Predictions of a model fitted to DFT for known or invented materials (not simulated directly)

Calculations on a Ni-on-Dy substitution in DyRbS₂ in R3̄m, rhombohedral (in the growth regime where the defect forms most readily) with ML-r2SCAN+rVV10 with HSE06 band edges (remark: further charges may be stable) yield a formation energy with Fermi level at valence band top (charge +2) of 1.26 eV.

With ML-r2SCAN with HSE06 band edges, we obtain for V_Mg in BaMgO2 in Cmcm, no. 63 (Δμ at the growth limit of lowest defect ΔH_f) (remark: further charges may be stable) a formation energy with Fermi level at valence band top (charge +2) of 1.90 eV.

With ML-r2SCAN with HSE06 band edges, we obtain for Si on Mg's site in SrMg3SiN4 in I41/a (in the growth that favours it most) (remark: further charges may be stable) a formation energy with Fermi level at valence band top (charge +2) of -3.48 eV.

Calculations on Cr_Mg in ordered Mg0.5Zn0.5Se0.5S0.5 in R3m, no. 160 (Δμ at the growth limit of lowest defect ΔH_f) with ML-r2SCAN with HSE06 band edges (remark: further charges may be stable) yield a formation energy with Fermi level at valence band top (charge +2) of -0.17 eV.

Calculations on Gd on Ag's site in Ag3Cu3P2S8 in P1 (in the growth that favours it most) with ML-r2SCAN with HSE06 band edges (remark: further charges may be stable) yield a formation energy with Fermi level at valence band top (charge +2) of 0.28 eV.

With ML-r2SCAN with HSE06 band edges, we obtain for N_O in ordered Mg0.25Zn0.75O in Cm, no. 8 (Δμ at the growth limit of lowest defect ΔH_f) (remark: further charges may be stable) a formation energy with Fermi level at valence band top (charge +2) of 1.88 eV.

Calculations on Hf on Ta's site in TbTaO4 in C2/c (in the growth that favours it most) with ML-r2SCAN with HSE06 band edges (remark: further charges may be stable) yield a formation energy with Fermi level at valence band top (charge +2) of 0.42 eV.

With ML-r2SCAN with HSE06 band edges, we obtain for Li_Sc in ScAsO4 in I41/amd, no. 141 (Δμ at the growth limit of lowest defect ΔH_f) (remark: further charges may be stable) a formation energy with Fermi level at valence band top (charge +2) of 2.92 eV.